* tetragonal intermetallic TaMgPt2 [P4/mmm], V_Mg^0 defect, Mg-rich: ML-r2SCAN meta-GGA energy of formation 2.41 eV
* rhombohedral BBe4C2 [R-3m]: ML-HSE06 hybrid DFT estimated band gap 0.00 eV
* rhombohedral hafnium iron silicide Hf3Fe8Si [R3m], (0001) facet: ML-r2SCAN meta-GGA electron work function 4.43 eV
* TiN(001)/KCl(110) interface: ML-r2SCAN+rVV10 (remark: this method failed a lab check) W_sep 0.36 J/m^2
* trigonal cesium rubidium thallium chloride CsRb2TlCl4 [P312]: ML-HSE06 hybrid DFT estimated band gap 4.96 eV
* AgNbO3/La0.5Y0.5Al0.25Lu0.75O3 heterojunction grown on YScO3(001): an ML model of a dielectric-dependent hybrid with spin–orbit coupling (remark: this method failed a lab check) conduction band offset ΔE_c (positive if lower in AgNbO3) 3.89 eV
* rhombohedral intermetallic SrMgPt [R3m]: ML-r2SCAN meta-GGA formation energy -0.70 eV/atom
* MnFe2F8 [Cmmm]: ML-r2SCAN and HSE06 electronic contribution to the dielectric constant 2.56
* orthorhombic francium cerium copper sulfide FrCeCuS3 [Cmcm], F_Fr defect, in the growth that favours it most: ML-r2SCAN+rVV10 with HSE06 band edges (remark: further charges may be stable) formation energy ΔE_f with the Fermi level at the center of the bandgap 1.61 eV
* orthorhombic AsBi2SbSe6 [Pna21]: ML-r2SCAN meta-GGA B_0 17.2 GPa
* interface between Lu0.9Sc0.1O1.5 and GaN: ML-r2SCAN with hybrid band edges (remark: a learned potential made the glass; this method failed a lab check) conduction band offset ΔE_c (positive if lower in GaN) 1.35 eV
* rhombohedral rubidium ytterbium oxide RbYbO2 [R-3], O_i defect: ML-r2SCAN with HSE06 band edges (remark: further charges may be stable) (0/-) thermodynamic transition level above the valence band edge 2.35 eV
* tetragonal calcium silver tin sulfide CaAg2SnS4 [P-42m]: ML-r2SCAN meta-GGA direction-averaged phonon thermal conductivity of the isotopically pure crystal at 300 K from the Boltzmann transport equation with r2SCAN 0.68 W m-1 K-1
* amorphous Si53Y25Sc22 oxide: ML-r2SCAN meta-GGA (remark: a learned potential made the glass) estimated band gap including tail states 4.51 eV
* monolayer SnO on NiSi2(110): ML-r2SCAN+rVV10 with HSE06 band edges (remark: this method failed a lab check) Schottky barrier to the conduction band 1.51 eV
* monoclinic yttrium oxide Y2O3 [C2/m], N_O defect: ML-HSE06 hybrid DFT (remark: further charges may be stable) (0/-) thermodynamic transition level above the valence band edge 2.03 eV
* tetragonal yttrium platinum gallium germanide Y2Pt3GaGe4 [P-4m2]: ML-r2SCAN meta-GGA unscreened plasma frequency 4.40 eV
* rhombohedral Bi4GaSi3Te11 [R-3m]: ML-r2SCAN+rVV10 estimated band gap 0.00 eV
* tetragonal barium magnesium tin selenide BaMgSnSe4 [P4122], (001) facet: ML-r2SCAN+rVV10 VBM depth below vacuum 5.30 eV
* CsMg2Zn6BS10 [Cm]: ML-r2SCAN meta-GGA static dielectric constant κ 8.6
* monoclinic copper beryllium gallium selenide CuBeGaSe3 [Cm], Sm_Be defect, in the growth that favours it most: ML-r2SCAN with HSE06 band edges (remark: further charges may be stable) formation energy ΔE_f with the Fermi level at the center of the bandgap 2.45 eV
* monoclinic barium cadmium tin selenide BaCdSn2Se4 [P2/m], V_Ba defect: ML-HSE06 hybrid DFT (remark: further charges may be stable) (0/-) thermodynamic transition level above the valence band edge 0.02 eV
* triclinic nickel molybdenum selenide NiMo2Se4 [P-1], (100) facet: an ML model of the study of adsorption in HSE06+D4 (starting from r2SCAN's structures) E_ads(H) from HSE06+D4 0.06 eV
* melt-quenched amorphous hafnium magnesium zirconium aluminum oxide (Hf0.66Mg0.19Zr0.09Al0.06O1.78): ML-r2SCAN+rVV10 (remark: a learned potential made the glass) mass density 7.99 g/cc
* AlAs1−xSbx (x = 0.75)/In0.0625Al0.5625Ga0.375Sb heterojunction grown on InAs(001): ML-HSE06 with spin–orbit coupling (remark: this method failed a lab check) valence band offset ΔE_v (positive if lower in In0.0625Al0.5625Ga0.375Sb) -0.36 eV
* orthorhombic intermetallic Pu2Pt [Pnma], (210) facet: ML-RPBE E_ad of H using RPBE -0.49 eV
* Si1−xGex (x = 0.78125)/Si1−xGex (x = 0.4375) heterojunction grown on Si0.5Ge0.5(001): ML-HSE06 with spin–orbit coupling (remark: this method failed a lab check) valence band offset ΔE_v (positive if lower in Si0.5625Ge0.4375) 0.34 eV
* orthorhombic intermetallic Ba2Ag2Rh5Au [Cmc21]: ML-r2SCAN meta-GGA formation energy -0.17 eV/atom
* orthorhombic barium niobium oxide Ba2Nb2O7 [Imma]: ML-r2SCAN meta-GGA formation energy -3.18 eV/atom
* Cr3C(011) on Ge2As2Te5(0001): ML-r2SCAN+rVV10 with HSE06 band edges (remark: this method failed a lab check) Schottky barrier to the conduction band 0.10 eV
* orthorhombic praseodymium tin germanide PrSnGe [Cmcm], Pr–Sn antisite pair, charge: 0: ML-r2SCAN meta-GGA total energy change on exchanging the positions of two nearby atoms 2.09 eV
* Y3InO6 [R-3], O vacancy: ML-r2SCAN with HSE06 band edges (remark: further charges may be stable) (+/0) thermodynamic transition level above the valence band edge 3.06 eV